Estimated by a model fitted to DFT

Within ML-predicted HSE06, substitutional As on the Si site and an extra K atom between lattice sites on neighbouring sites in 4H-SiC (P63mc) is found to have a stabilization energy of the pair in As_Si(+1) + K_i(+1) + 2 e⁻ → As_Si–K_i(0) of 0.27 eV.
A complex of Bi substituting for Si and interstitial O at nearest-neighbour separation in zinc-blende SiGe (an ordered alloy) was studied in surrogate HSE06, where its binding energy, neutral complex from neutral partners equals 0.05 eV.
Within ML-HSE06, the first-neighbour pair formed by Si substituting for Ge and Zn substituting for Ge in germanium is found to have a complex binding energy, Si_Ge(0) + Zn_Ge(-2) → Si_Ge–Zn_Ge(-2) of -0.05 eV.
Al substituting for Zr immediately neighbouring the N_i defect in Hf0.5Zr0.5O2 in hafnia's polar orthorhombic form, with Hf and Zr in alternate (001) planes was studied in surrogate HSE06, where its binding energy (Fermi level at the host's own trapped hole's level) equals 2.1 eV.
Within surrogate HSE06, a complex of aluminum in place of one zirconium atom and substitutional germanium on the zirconium sublattice in ZrSiO4 (I41/amd) is found to have a binding energy (positive if they attract) (Al_Zr(0) + Ge_Zr(0) → Al_Zr–Ge_Zr(0)) of 0.28 eV.
Within ML-predicted HSE06, a nearest-neighbor pair of interstitial Cl and Ag substituting for Zn in cubic ZnSe is found to have a binding energy (Fermi level at mid-gap) of -0.13 eV.
Interstitial sodium beside a magnesium atom occupying a zirconium site in monoclinic ZrO2 was studied in ML-HSE06, where its binding energy at E_F = the conduction band's bottom equals 0.91 eV.
Within ML-estimated HSE06, the In_Ga-Ta_Ga complex in zinc-blende GaAs is found to have an association energy for In_Ga(0) + Ta_Ga(+1) → In_Ga–Ta_Ga(+1) of 0.05 eV.
A complex of a zinc atom occupying an indium site and a sodium interstitial in zinc-blende InP (F-43m) was studied in ML-HSE06, where its pair binding energy (Zn_In(-1) + Na_i(+1) → Zn_In–Na_i(0)) equals 0.44 eV.
Within estimated HSE06, the C_F-Mn_Ca complex in fluorite CaF2 is found to have a binding energy of the pair in charge state -2 of 1.6 eV.
Within ML-predicted HSE06, Lu at a site normally held by Y paired with Fe substituting for Y at nearest-neighbour distance in bixbyite Y2O3 is found to have a binding energy (positive if they attract) (Fe_Y(-2) + Lu_Y(0) → Fe_Y–Lu_Y(-2)) of 0.09 eV.
Within surrogate HSE06, an interstitial Co atom and an extra Cl atom between lattice sites side by side in diamond cubic Si is found to have a pair binding energy for a Fermi level at the valence band's top of 0.01 eV.
Within estimated HSE06, the V_N-Ga_i pair in wurtzite GaN (P63mc) is found to have a binding energy for v_N(-1) + Ga_i(+1) + e⁻ → v_N–Ga_i(-1) of 3.41 eV.
Within ML-HSE06, one C atom in place of a host N atom adjacent to a single Y atom replacing Si in β-Si3N4 is found to have a binding energy (attraction positive) for C_N(+1) + Y_Si(+1) + h⁺ → C_N–Y_Si(+3) of 1.35 eV.
A complex of a tungsten atom occupying a hafnium site and an extra, interstitial carbon atom in monoclinic HfO2 (P21/c) was studied in ML-estimated HSE06, where its binding energy evaluated at the host's own trapped hole's level equals -1.64 eV.
Within ML-HSE06, substitutional lutetium on the indium sublattice paired with nitrogen at an oxygen site in bixbyite In2O3 is found to have a binding energy in the neutral charge state of -0.2 eV.